A machine-learned model estimated all of the following values to approximate the stated functional; they are not calculations or measurements. Some random noise has been added.

The ML-predicted r2SCAN data give the interfacial segregation energy (energy at the preferred interface site, taking the semiconductor interior as zero) for Zn at an interstitial site in the interfacial region of CaGe/Ge(001) (remark: an idealized interface) as -1.08 eV.
Based on ML-predicted r2SCAN, the segregation energy (energy change on moving the dopant from inside the semiconductor to its most stable interface site) for interstitial W located at the Si(111)/YRh boundary (remark: an idealized interface) is estimated at -1.41 eV.
At the ML-predicted r2SCAN level, the segregation energy for an extra Cl atom between lattice sites at the interface of Si(001) with an overlayer of amorphous CaO (remark: an idealized interface; a learned potential made the glass) is -6.0 eV.
Estimated interfacial segregation energy for interstitial Au at the junction of VN (rock salt) and Si(110) (remark: an idealized interface) (ML-predicted r2SCAN): about -1.3 eV.
The value we adopt for the ML-predicted r2SCAN energy of segregation (dopant at the optimal interface site minus dopant in the semiconductor) of a single Mo interstitial at the plane of contact between Ir (fcc) and Ge(001) (remark: an idealized interface) is -3.0 eV.
System: an interface between TiN and Si(111) containing the Cu interstitial (remark: an idealized interface); functional: ML-predicted r2SCAN; dopant segregation energy: about -1.5 eV.
Checked the ML-predicted r2SCAN segregation energy per dopant atom for the Pd interstitial at the junction of TiSi (FeB type) and SiGe(110) (remark: an idealized interface) and got -1.33 eV.
Method: ML-predicted r2SCAN; property: segregation energy (minimum dopant energy over interface sites minus its energy within the semiconductor); structure: an extra N atom between lattice sites at the interface of Si(110) with an overlayer of TiAl2 (remark: an idealized interface); value: -2.5 eV.
